Estimated by a model fitted to DFT

hexagonal La2O3, single O interstitial as a nearest neighbour of one Cu atom in an interstitial position
functional: ML-predicted HSE06
pair binding energy (Cu_i(+2) + O_i(0) → Cu_i–O_i(+2)): 0.17 eV

wurtzite GaN, As on N's site next to interstitial Cl
functional: ML-estimated HSE06
binding energy (positive if they attract) (As_N(0) + Cl_i(0) → As_N–Cl_i(0)): 0.25 eV

bulk hexagonal BN, Ca-on-B substitution as a nearest neighbour of La on the B sublattice
functional: estimated HSE06
Fermi-level-dependent binding energy at mid-gap: 0.82 eV

CaF2 (Fm-3m), substitutional Sn on the Ca sublattice diffusing with a Ca vacancy with charge -2, fluorite-type
functional: ML-predicted r2SCAN
kinetic barrier to long-range diffusion: 1.97 eV

cubic Y2O3 (Ia-3), Ga_Y-Mg_Y pair
functional: ML-estimated HSE06
binding energy of the -3 complex: -0.25 eV

monoclinic HfO2, N_O-Sc_Hf complex
functional: surrogate HSE06
remark: shallow levels aren't counted
ε(+1/-2) measured down from the conduction band edge: 3.57 eV

Y3Al5O12 (Ia-3d), 0 state of Se atom at an interstitial site, garnet
functional: ML-estimated r2SCAN
migration barrier: 0.74 eV

silicon, interstitial Co in the first coordination shell of Se occupying one Si site
functional: estimated HSE06
binding energy (attraction positive) for Se_Si(0) + Co_i(+1) → Se_Si–Co_i(+1): 0.56 eV

cubic diamond (C), P_C substitution next to a Ni_i interstitial
functional: ML-HSE06
remark: shallow levels aren't counted
transition level below conduction band (0/-1): 0.88 eV

wurtzite BeO, strontium at a beryllium site next to a hydrogen interstitial
functional: estimated HSE06
remark: shallow levels aren't counted
CBM-referenced depth of ε(-1/-3): 0.24 eV

InGaAs2 (P-4m2), diffusing Al interstitials carrying total charge +1, ordered zinc-blende
functional: ML-r2SCAN
activation energy for migration: 0.94 eV

α-Al2O3, Mn_Al-F_i complex
functional: estimated HSE06
binding energy (positive if they attract) (Mn_Al(+1) + F_i(0) → Mn_Al–F_i(+1)): 0.87 eV

C-type Sc2O3, substitutional B on the Sc sublattice paired with Zr substituting for Sc
functional: estimated HSE06
association energy for B_Sc(0) + Zr_Sc(-1) → B_Sc–Zr_Sc(-1): 0.89 eV

α-quartz SiO2, one C atom in place of a host Si atom with a single Be atom replacing Si as its nearest neighbour
functional: estimated HSE06
remark: shallow levels aren't counted
0/-1 thermodynamic level (from VBM): 2.31 eV

4H-SiC, nearest-neighbor pair of a H_i interstitial and a Ti atom occupying a C site
functional: ML-predicted HSE06
remark: shallow levels aren't counted
transition level below conduction band (+1/-1): 1.14 eV

rhombohedral LaAlO3, complex of a Ga_O substitution and a Re_La substitution
functional: ML-predicted HSE06
energy released by the reaction Ga_O(+3) + Re_La(+1) → Ga_O–Re_La(+4): 1.04 eV